Rough figures, taken from calculations and perturbed at random.

With approximate r2SCAN, the migration barrier (within the (0 0 1) plane) for diffusion of interstitial Br in hexagonal boron nitride (P6_3/mmc, singly positive) is about 0.41 eV.
Checked the approximate r2SCAN migration barrier (along [1 0 0]) for diffusion of interstitial Br in polar orthorhombic hafnium oxide (Pca2_1, singly positive) and got about 1.08 eV.
We consider diffusion of interstitial Ru in ordered zinc blende In0.5Ga0.5As (P-4m2, doubly positive) (remark: At the highest saddle the closed shell isn't the lowest electronic state; If the spin changes on the way, to 2 unpaired electrons, the barrier in r2SCAN could be as low as 0.74 eV; If the spin changes on the way, to 2 unpaired electrons, the barrier in HSE06 could be as low as 0.81 eV), for which the approximate HSE06 migration barrier (within the (0 0 1) plane) is about 1.21 eV.
Method: approximate HSE06; property: migration barrier (along [0 0 1]); structure: migration of the Ga_{Sn}–Va_{Sn} pair in rutile tin dioxide (P4_2/mnm, net charge -5) (remark: r2SCAN's barrier changed by -0.32 eV from the smaller supercell to the larger, so it may not be converged in the cell's size; The guest and the vacancy have formal charges of one sign, so they may repel, and be kept together only by the definition); value: 2.06 eV.
The migration barrier (in all three dimensions) that approximate HSE06 assigns to P migration by the interstitial mechanism in Y3Al5O12 (Ia-3d, garnet, charge +5) is 2.99 eV.
In this work, the migration barrier (in all three dimensions) for diffusion of interstitial Sb in bixbyite scandium oxide (Ia-3, net charge +5) (remark: r2SCAN's barrier changed by +0.54 eV from the smaller supercell to the larger, so it may not be converged in the cell's size) at the approximate HSE06 level is about 3.02 eV.
The approximate HSE06 functional places the migration barrier (along [0 1 0]) for diffusion of interstitial Sn in ordered crystalline IGZO (P2/m, doubly positive) (remark: r2SCAN's barrier changed by -0.48 eV from the smaller supercell to the larger, so it may not be converged in the cell's size; In r2SCAN a form with the displaced host atom further from the guest, or the host further rearranged, lies up to 0.3 eV below the lowest compact form) at 1.52 eV.
For the migration barrier (in all three dimensions) of migration of the Re_{Co}–Va_{Co} pair in fluorite-type cobalt disilicide (Fm-3m), approximate r2SCAN yields about 2.43 eV.
The migration barrier (in all three dimensions) that approximate r2SCAN assigns to migration of the W_{Pt}–Va_{Pt} pair in fcc platinum (Fm-3m) is about 3.00 eV.
